- BaNb2O6 (barium metaniobate) (#51), (001)-oriented surface, from the bulk band edges: ML-HSE06 hybrid DFT ionization potential 7.36 eV
- CaCrSb2O7 (P-1), (110) surface, from the bulk band edges: ML-r²SCAN+U ionization potential 4.84 eV
- (101) K3Np3HfS8 surface (#2), from the bulk band edges: ML-r2SCAN meta-GGA ionization potential 3.54 eV
- (100) NH4K5Zn4Sn5O17 surface (#119), from the bulk band edges: ML-r²SCAN+rVV10 ionization potential 5.21 eV
- (110) Al2GeSe surface (#122), from the bulk band edges: ML-r2SCAN meta-GGA ionization potential 5.26 eV
- (001) Sr4Zr2Sb6CO21 surface (#2), from the bulk band edges: ML-r2SCAN meta-GGA ionization potential 6.26 eV
- Sr2CrTaO6 (P21/c), (010) surface, from the bulk band edges: ML-HSE06 hybrid DFT ionization potential 6.69 eV
- (101) Sr4Co2O7 surface (#14), from the bulk band edges: ML-HSE06 hybrid DFT ionization potential 4.95 eV
- (41-50) Zn2MnWO6 surface (#146), from the bulk band edges: ML-r²SCAN+U ionization potential 6.04 eV
- (010) Ga2Ge2O7 surface (#15), from the bulk band edges: ML-HSE06 hybrid DFT ionization potential 9.01 eV
- (110) SnSi7N10 surface (#7), from the bulk band edges: ML-r2SCAN meta-GGA ionization potential 5.69 eV
- (011) Ga2ZrO5 surface (#63), from the bulk band edges: ML-r2SCAN meta-GGA ionization potential 7.26 eV
- (100) FeP3Cl11 surface (#119), from the bulk band edges: ML-r²SCAN+U ionization potential 6.69 eV
- TlSb2Te3I3Br2 (P-1), (001) surface, from the bulk band edges: ML-r²SCAN+rVV10 ionization potential 5.88 eV
- LiCa2Fe2N3 (C2/c), (11-1) surface, from the bulk band edges: ML-HSE06 hybrid DFT ionization potential 3.05 eV
- MnCu2Se3O12 (P1), (12-1) surface, from the bulk band edges: ML-r2SCAN meta-GGA ionization potential 7.33 eV
- (11-2) La4O4(O2)3 surface (#12), from the bulk band edges: ML-r²SCAN+rVV10 ionization potential 5.03 eV
- K6Li3GaP4 (P63/mmc), (0001) surface, from the bulk band edges: ML-r²SCAN+rVV10 ionization potential 2.02 eV
- (01-12) AgYSe2 surface (#164), from the bulk band edges: ML-HSE06 hybrid DFT ionization potential 5.69 eV
- (11-2) Al2GeO5 surface (#11), from the bulk band edges: ML-HSE06 hybrid DFT ionization potential 9.19 eV
- (11-4) LaOZr2N4 surface (#2), from the bulk band edges: ML-r2SCAN meta-GGA ionization potential 4.04 eV
- (100) CuCd2(AsO4)2 surface (#2), from the bulk band edges: ML-r2SCAN meta-GGA ionization potential 7.03 eV
- (010) MgCd3Se4 surface (#38), from the bulk band edges: ML-r²SCAN+rVV10 ionization potential 6.20 eV
- C8H7LaO9 (P-1), (010) surface, from the bulk band edges: ML-HSE06 hybrid DFT ionization potential 7.00 eV
- (100) Sr2MnSi2O7 melilite surface, from the bulk band edges: ML-r²SCAN+U ionization potential 5.78 eV
- (10-2) Rb2Cr4O7 surface (#11), from the bulk band edges: ML-r²SCAN+U ionization potential 3.45 eV
- (110) Ga2SeS2 surface (#109), from the bulk band edges: ML-r²SCAN+rVV10 ionization potential 6.06 eV
- (010) SrCaF4 surface (#36), from the bulk band edges: ML-r2SCAN meta-GGA ionization potential 8.52 eV
- Ba2WO4(O2) (#14), (10-1)-oriented surface, from the bulk band edges: ML-HSE06 hybrid DFT ionization potential 6.47 eV
- (112) Gd16Mg3CdO28 surface (#119), from the bulk band edges: ML-r²SCAN+U ionization potential 5.16 eV
- (10-2) BaSr3Co4O12 surface (#1), from the bulk band edges: ML-HSE06 hybrid DFT ionization potential 6.07 eV
- Cu2WS4 (P-42c), (100) surface, from the bulk band edges: ML-HSE06 hybrid DFT ionization potential 5.79 eV